Q: What does ML-r2SCAN+rVV10 give for the magnesium mercury telluride Mg2HgTe3 (Pnnm)?
A: The incompressibility is 35 GPa.

Task: estimate the ML model of a learned potential result for a-Se-Si-Ge-Te (33 at.% Si, 16 at.% Ge and 13 at.% Te, balance Se).
Answer: density ρ 3.8 g cm⁻³

Task: estimate the ML-DFT (r2SCAN) result for a (001)-oriented surface of H7Eu(O2)8 (Cm).
Answer: specific surface energy 0.2 J/m²

Q: What does an ML model of a dielectric-dependent hybrid with spin–orbit coupling give for the interface of LaScO3 with KTaO3, strained to KNbO3 (001) (remark: this method failed a lab check)?
A: The conduction band offset of KTaO3 with respect to LaScO3 is -2.6 eV.

Q: What does ML-DFT (r2SCAN) give for a (11-22)-oriented surface of SrGaIn intermetallic (P-6m2)?
A: The specific surface energy is 0.7 J/m².

Task: estimate the ML-DFT (r2SCAN) result for the Hf–Zr exchange defect in Hf2ZrCu6 intermetallic (P6/mmm) (charge: 0).
Answer: energy cost of swapping two nearby atoms -0.1 eV

Task: estimate the ML-r2SCAN+rVV10 result for a-HfTaLaON (29.4 at.% Hf, 5.3 at.% Ta, 3.4 at.% La, 30.9 at.% O and 30.9 at.% N) (remark: a learned potential made the glass).
Answer: ΔE_form -2.6 eV atom⁻¹

Q: What does ML-r2SCANh give for the lanthanum zirconium oxide La2Zr2O7 (C2/m) (remark: without LO-TO splitting)?
A: The ω_max(Γ) is 792 cm⁻¹.